Surrogate-model predictions

LaH2(111) [Fm-3m] grown on Zr5Te6(10-10) [P-3m1] by ML-r2SCAN+rVV10 -> work of separation 1.5 J/m²
ZnSnSb2(110) [I-42d] grown on Mg2Si(110) [Fm-3m] by ML-r2SCAN+rVV10 -> work of separation 1.49 J/m²